W [Im-3m], dilute Ta solute by ML-r²SCAN -> heat of solution from its element -0.53 eV
amorphous Sc69H23N8 at 2.195 g/cm³ by ML-r²SCAN+rVV10 (remark: a learned potential made the glass) -> Young's modulus 74 GPa